None of the values below was calculated or measured; each is a machine-learned estimate of what the named method would yield. Some random noise has been added.

System: substitutional Te placed at the La-on-Si(111) interface (remark: an idealized interface); functional: surrogate r²SCAN; interfacial dopant segregation energy: -0.9 eV.
Checked the surrogate r²SCAN interfacial segregation energy (energy at the preferred interface site, taking the semiconductor interior as zero) for one Ru atom in an interstitial position at the junction of Na and Si(110) (remark: an idealized interface) and got -1.6 eV.
With surrogate r²SCAN, the dopant segregation energy (positive if the dopant prefers the semiconductor interior to every interface site) for interstitial Al at the buried interface of HfMo2 (relaxed from COD 1522747)-covered Si(110) (remark: an idealized interface) is -3.0 eV.
The table lists the surrogate r²SCAN segregation energy (dopant energy at the best interface site minus that inside the semiconductor) for the Ru interstitial at the junction of Au (fcc) and Si(110) (remark: an idealized interface) as -1.80 eV.
The dopant segregation energy (positive if the dopant prefers the semiconductor interior to every interface site) for an interface between C49-TiSi2 and SiGe(100) containing Al at a site normally held by Si (remark: an idealized interface), according to surrogate r²SCAN, is about -0.80 eV.
